Estimated by a model fitted to DFT

Within ML-estimated r²SCAN+rVV10, FeSn(0001) grown on NdMg2(111) is found to have a work of separation per unit area of 2.65 J/m2.

MnAs(10-10) grown on GaAs(100) was studied in ML-estimated r²SCAN+rVV10 (remark: this method failed a lab check: work of separation), where its work of separation per unit area equals 1.51 J/m2.

Within ML-estimated r²SCAN+rVV10, CoAl(110) on GeO2(100) (rutile structure) (remark: this method failed a lab check: a work of adhesion's change between two substrates) is found to have an interface separation energy of 1.58 J/m2.

ScRh3(100) grown on ZrGe(110) was studied in ML-estimated r²SCAN+rVV10, where its work of separation per unit area equals 4.19 J/m2.

Within ML-estimated r²SCAN+rVV10, HoHg(100) grown on Cr(100) is found to have a work of separation per unit area of 2.56 J/m2.

Bi2TeO6(110) grown on Cu2CdSnS4(001) was studied in ML-estimated r²SCAN+rVV10, where its work of separation per unit area equals 0.7 J/m2.

Within ML-estimated r²SCAN+rVV10, YMg(110) grown on Cu(111) is found to have a work of separation per unit area of 2.78 J/m2.

Within ML-estimated r²SCAN+rVV10, Ir(111) grown on PtSi(101) is found to have a work of separation per unit area of 3.83 J/m2.

CaHI(001) grown on MgGeAs2(100) was studied in ML-estimated r²SCAN+rVV10, where its work of separation per unit area equals 0.17 J/m2.

Within ML-estimated r²SCAN+rVV10, TlAsS2(001) grown on cubic GaN(110) is found to have a work of separation per unit area of 0.68 J/m2.

Within ML-estimated r²SCAN+rVV10, InPO4(011) grown on Ta3N5(110) is found to have a work of separation per unit area of 1.36 J/m2.

Fm-3m Au(110) on R3m KNO3(11-20) was studied in ML-estimated r²SCAN+rVV10 (remark: this method failed a lab check: work of separation), where its work of separation per unit area equals 0.46 J/m2.

P6/mmm YCu5(10-10) on R3m Sb2TeSe2(0001) was studied in ML-estimated r²SCAN+rVV10 (remark: this method failed a lab check: work of separation), where its work of separation per unit area equals 1.7 J/m2.

Nb3Si(100) grown on ZnGa2S4(100) was studied in ML-estimated r²SCAN+rVV10 (remark: this method failed a lab check: work of separation), where its work of separation per unit area equals 2.46 J/m2.

Within ML-estimated r²SCAN+rVV10, TiSe2(0001) grown on Mo2GaC(10-12) is found to have a work of separation per unit area of 1.32 J/m2.

Within ML-estimated r²SCAN+rVV10, Pm-3m HfRu(100) on I41/amd HfSiO4(110) (remark: this method failed a lab check: work of separation) is found to have a work of separation per unit area of 2.08 J/m2.

Pnma NiGe(001) on Fm-3m BaTe(100) was studied in ML-estimated r²SCAN+rVV10 (remark: this method failed a lab check: work of separation), where its work of separation per unit area equals 0.74 J/m2.

Within ML-estimated r²SCAN+rVV10, Hf(10-10) grown on PtSe2(0001) is found to have a work of separation per unit area of 2.32 J/m2.

Within ML-estimated r²SCAN+rVV10, P-6m2 TaN(11-20) on Fm-3m GeTe(100) (remark: this method failed a lab check: work of separation) is found to have a work of separation per unit area of 2.18 J/m2.

Within ML-estimated r²SCAN+rVV10, Ba(110)/rock salt-structured KBr(001) (remark: this method failed a lab check: a work of adhesion's change between two substrates) is found to have an interface separation energy of 0.24 J/m2.

Within ML-estimated r²SCAN+rVV10, Au(111)/rhenium diboride-structured ReB2(11−20) (remark: this method has passed no lab check, and failed one on pairs that react) is found to have an interface separation energy of 3.14 J/m2.

Within ML-estimated r²SCAN+rVV10, Au(111)/cubic perovskite-structured KMgF3(110) (remark: this method failed a lab check: a work of adhesion's change between two substrates) is found to have an interface separation energy of 0.42 J/m2.

Within ML-estimated r²SCAN+rVV10, ThRh3(100) grown on Ti2C(100) is found to have a work of separation per unit area of 4.47 J/m2.

Within ML-estimated r²SCAN+rVV10, Cr2O3(01-12) grown on BiO2(100) is found to have a work of separation per unit area of 0.8 J/m2.

Within ML-estimated r²SCAN+rVV10, ThSe(100) grown on LiBr(100) (remark: this method failed a lab check: work of separation) is found to have a work of separation per unit area of 0.46 J/m2.

Fd-3m LaMg2(100) on Fm-3m PbS(100) was studied in ML-estimated r²SCAN+rVV10 (remark: this method failed a lab check: work of separation), where its work of separation per unit area equals 1.5 J/m2.

Within ML-estimated r²SCAN+rVV10, Pm-3m SmRh(110) on Cmce LaOS(201) (remark: this method failed a lab check: work of separation) is found to have a work of separation per unit area of 2.08 J/m2.

Within ML-estimated r²SCAN+rVV10, CuAu(101) on TiSi2(010) (C54 structure) (remark: this method has passed no lab check, and failed one on pairs that react) is found to have an interface separation energy of 2.89 J/m2.

Within ML-estimated r²SCAN+rVV10, Be(10-10) grown on ZnP2(001) (remark: this method failed a lab check: work of separation) is found to have a work of separation per unit area of 1.31 J/m2.

FeSn(0001) grown on SnS(100) was studied in ML-estimated r²SCAN+rVV10 (remark: this method failed a lab check: work of separation), where its work of separation per unit area equals 0.87 J/m2.

Within ML-estimated r²SCAN+rVV10, ZrRh3(100) grown on Hf3Ge2(111) is found to have a work of separation per unit area of 5.08 J/m2.

Within ML-estimated r²SCAN+rVV10, TcP3(100) grown on AlGaN2(110) [wurtzite (10-10)] is found to have a work of separation per unit area of 2.45 J/m2.